To the reader: each result here is what a machine-learned model estimates the named functional would give, not a calculation or measurement. Some random noise has been added.

With the surrogate HSE06 functional, the pair binding energy (energy of the isolated neutral defects minus that of the neutral pair) for a pair of adjacent defects in SiGe, ordered as zinc blende (the real alloy is random) comprising the Ru_i defect and an extra Ni atom between lattice sites works out to about 1.0 eV.
The entry for BaO(001) (rock salt structure) covered first with 4.4 H atoms per square nanometre and then with Sn(100) (remark: not checked against measurements) records the surrogate r2SCAN impurity-modified work of separation as 0.6 J/m².
Our surrogate HSE06 estimate of the binding energy (drop in energy from two distant neutral defects to one neutral pair) for the F_i defect adjacent to the Na_i defect in Si is 0.9 eV.
Surrogate r2SCAN bulk-to-interface transfer energy (dopant energy at the best interface site minus that in the semiconductor) for one Pt atom in an interstitial position located at the SiGe(001)/Hf boundary (remark: an idealized interface): -2.99 eV.
The entry for the Al(111)/molybdenum disilicide-type MoSi2(101) stack with 6.2 atoms of O per square nanometre between the layers (remark: this method has passed no lab check, and failed one on pairs that react) records the surrogate r2SCAN+rVV10 film-substrate work of separation (including relaxation, with the impurity remaining on the surface where it is more stable) as 1.70 J/m2.
For Ag(111) on TaN-ended Ta2N(-12-11) (ε-Fe2N structure) with 10.8 atoms of F per square nanometre trapped beneath the film (remark: this method has passed no lab check, and failed one on pairs that react), the surrogate r2SCAN+rVV10 separation energy per unit area (after relaxation, impurity kept on the side that minimizes the energy) is about 0.5 J/m2.
The surrogate HSE06 result for the total binding energy of a vacancy whose nearest neighbours include three B and one In in Si (remark: all defects neutral) is about 3.3 eV.
At the surrogate r2SCAN+rVV10 level, the impurity-modified work of separation for Pb(111) on Zr-ended Zr2SnC(0001) (211 MAX structure) with N at a coverage of 1.29 ML trapped beneath the film (remark: this method has passed no lab check, and failed one on pairs that react) is 1.2 J/m2.
For one N atom in an interstitial position at the junction of CaGe and Si(110) (remark: an idealized interface), the segregation energy (negative when the best interface site is more stable than a site inside the semiconductor) expected from surrogate r2SCAN is -2.31 eV.
The surrogate HSE06 functional places the defect binding energy (pair and separate parts all uncharged, positive means bound) for the nearest-neighbour configuration of Co at an interstitial site and the Na-on-Mg substitution in rock-salt MgO at 4.4 eV.
For the pairing energy (isolated neutral defects minus neutral pair, positive if bound) for interstitial Zr next to the Na interstitial in SiGe, ordered as zinc blende (the real alloy is random), the surrogate HSE06 value is about 1.0 eV.
The table lists the surrogate r2SCAN segregation energy for the Y3Si5/SiGe(110) interface with an extra C atom between lattice sites (remark: an idealized interface) as -2.23 eV.
For the neutral-state binding energy of one Sr atom in place of a host Si atom adjacent to Sc substituting for Si in Si (Fd-3m), surrogate HSE06 yields 2.52 eV.
This section concerns substitutional N on the Si site immediately neighbouring one Br atom in place of a host Ge atom in SiGe (F-43m), whose association energy (energy released on pairing, with all species neutral) in surrogate HSE06 is about 2.5 eV.
Our surrogate HSE06 estimate of the pair binding strength (energy by which the neutral pair lies below its separate neutral constituents) for the first-neighbour pair formed by the Mg_Al substitutional defect and interstitial Ag in α-Al2O3 is about 6.5 eV.
